Task: estimate the ML-RPBE result for a (0 0 1) slab of monoclinic AgSi₂As₃ in Cc.
Answer: surface energy γ 0.42 J/m²

Task: estimate the ML-r2SCAN+rVV10 with HSE06 band edges result for single-layer SnS₂ supported on Zn(10-10) (remark: this method failed a lab check).
Answer: electron injection barrier 0.18 eV

Task: estimate the ML-DFT (r2SCAN) result for Ga2Ti49O25 in P3m1.
Answer: estimated bandgap energy 0.00 eV

Task: estimate the ML-HSE06+D3 result for GeS2 in P-4m2.
Answer: estimated bandgap energy 2.19 eV

Task: estimate the ML-DFT (r2SCAN) result for Nb₁₆.₇Si₁₂.₃Sc₈.₂O₃₁.₄N₃₁.₄ glass (remark: a learned potential made the glass).
Answer: dielectric constant κ (static) 20.2

Q: What does ML-r2SCAN+rVV10 give for monoclinic Ir₃Pt₂As₂ in C2/c?
A: The estimated bandgap energy is 0.00 eV.

Task: estimate the ML-hybrid DFT (HSE06) result for monoclinic ordered PdSe₁.₅S₀.₅ in C2/m.
Answer: estimated bandgap energy 0.00 eV

Q: What does ML-HSE06 + spin-orbit coupling give for the GaAs₁₋ₓPₓ (x = 0.9375)–InAs heterointerface grown on InP(001) (remark: this method failed a lab check)?
A: The valence band offset ΔEv (positive if lower in InAs) is -0.19 eV.

Task: estimate the ML-hybrid DFT (HSE06) result for orthorhombic Ag₃MoCl₈ in C222.
Answer: estimated bandgap energy 0.00 eV

Q: What does ML-hybrid DFT (HSE06) give for trigonal Cu₂MnInO₄ in P-3m1?
A: The estimated bandgap energy is 1.38 eV.

Q: What does ML-r2SCAN+rVV10 give for Ga-Nb-O glass (cation ratio Ga:Nb = 97:3) (remark: a learned potential made the glass)?
A: The per-atom formation energy is -2.04 eV/atom.

Q: What does an ML model of a dielectric-dependent hybrid + spin-orbit coupling give for the KTaₓSb₁₋ₓO₃ (x = 0.25)–La₀.₅Bi₀.₅Al₀.₂₅Lu₀.₇₅O₃ heterointerface grown on La₀.₅Bi₀.₅LuO₃(001) (remark: this method failed a lab check)?
A: The valence band offset ΔEv (positive if lower in La₀.₅Bi₀.₅Al₀.₂₅Lu₀.₇₅O₃) is -1.18 eV.

Q: What does ML-r2SCAN+rVV10 with HSE06 band edges give for the TiN(001)–CeO₂(111) interface?
A: The electron injection barrier is 0.72 eV.

Q: What does ML-r2SCAN+rVV10 with HSE06 band edges give for R-3m B6As(10-11) on P21/c Mg3P2O8(011), fit 2?
A: The valence band offset ΔEv (positive if lower in Mg₃P₂O₈) is 2.36 eV.

Task: estimate the ML-DFT (r2SCAN) result for orthorhombic Ba₆PtAg in Amm2.
Answer: E_form -0.30 eV/atom

Task: estimate the ML-DFT (r2SCAN) result for monoclinic Sr₄Hf₃SnO₁₂ in P2₁/c.
Answer: estimated bandgap energy 5.05 eV